Predictions of a model fitted to DFT (not calculations).

| Compound | Symmetry | Case | Method | Surface energy per unit area [J m⁻²] |
|---|---|---|---|---|
| KTaAs₂(118) | P4̄m2 | - | ML-DFT-r2SCAN | 0.40 |
| ZnNi₃(0001) | P6₃/mmc | - | ML-DFT-r2SCAN | 1.80 |
| NaBiSe₂(331) | Fd3̄m | - | ML-DFT-r2SCAN | 0.38 |
| Na₂Pb₃Br₈(111) | C2/m | - | ML-r2SCAN+rVV10 | 0.21 |
| Pd4Te | P-421c | (110) surface | ML-DFT-r2SCAN | 1.14 |
| Sc₃Co₄Bi(211) | Im3̄m | - | ML-r2SCAN+rVV10 | 1.92 |
| Pt₂Rh₂O₇(201̄) | C2/m | - | ML-DFT-r2SCAN | 1.06 |
| Mg(OH)F(101̄1) | P6₃mc | - | ML-r2SCAN+rVV10 | 0.94 |